Surrogate-model predictions

Al2O3 in C2/m, interstitial Si [-2], θ-phase by ML-HSE06 -> diffusion barrier 0.92 eV